Rough figures, taken from calculations and perturbed at random.

Within the approximate DFT (r2SCAN) approximation, the 3D migration energy E_m (upper bound) for migration of the Cu interstitial in rutile TiO2 (charge state +1) takes the value about 0.9 eV.
As for diffusion of the Si_Al-V_Al complex in θ-Al2O3 (charge state -2), the (1 0 0) in-plane migration barrier (upper bound) with approximate DFT (r2SCAN) comes out at 3.93 eV.
For the O_i–B_Si center in Si-I, we find the approximate hybrid DFT (HSE06) E_b (energy cost of separating the pair) for neutral defects to be 0.43 eV.
Within approximate hybrid DFT (HSE06), the E_b (energy cost of separating the pair) for Fermi energy at the conduction band edge for the Si_C–Si_C center in 4H-SiC (No. 186) comes to about 0.02 eV.
Entry for the Ga_Al–F_O center in theta-Al2O3: approximate PBE0 (1+/1-) transition level above the valence band = 5.66 eV.
We report the approximate hybrid DFT (HSE06) migration energy barrier E_m parallel to the (1 0 0) plane for migration of the S interstitial in monoclinic HfO2 (charge state +2) as about 2.42 eV.
System: substitutional Sn on Ge site 3, coordinated by 1 Ti, 2 Ge and 1 Si, in atomic layer 1 of the Si0.5Ge0.5/amorphous Ti0.33(Si,Ge)0.67 interface (sample 2); functional: approximate HSE06 (VASP, unrelaxed, k points: 2, spin orbit: False); ΔE_seg (bulk reference): about -0.38 eV.
The approximate hybrid DFT (HSE06) VBO (Ge relative to Si) for the Ge/Si(001) interface is about 0.8 eV.
With the approximate DFT (r2SCAN) functional, the ΔE_m for 3D migration for Mg migration by the interstitial mechanism in Ge (Fd-3m, diamond-cubic, charge +2) works out to about 0.36 eV.
Applied to Ru solute in W at 700 K, approximate DFT (r2SCAN) gives the segregation energy at the most favorable site as about -1.91 eV.
Estimated ΔE_seg (bulk reference) for substitutional As on Si site 1 (3 Ge and 1 Si neighbors) in layer 1 of the a-Ti0.50(Si,Ge)0.50/Si0.5Ge0.5 interface (sample 15) (approximate r2SCAN (Ansatz, on VASP's structure)): -1.1 eV.
The approximate PBE0 value of the E_b (energy cost of separating the pair) for (V_Sc–H_i) (q = -2) formed from V_Sc (q = -3) + H_i (q = +1) for the H_i–V_Sc center in cubic Sc2O3 is 2.10 eV.
Within approximate LDA (VASP, on a learned potential's structure, mesh ang: 32), the E_seg per defect for the Ru(21-30) GB with S_i at site 1 comes to about -2.61 eV.
We consider the F_i–C_i center in 4H-SiC, for which the approximate hybrid DFT (HSE06) E_b (energy cost of separating the pair) for (C_i–F_i) (q = -3) formed from C_i (q = -2) + F_i (q = -1) is 0.05 eV.
We report the approximate hybrid DFT (HSE06) E_b (energy cost of separating the pair) for neutral defects for the Mg_Si–B_Si center in β-Si3N4 as 0.7 eV.
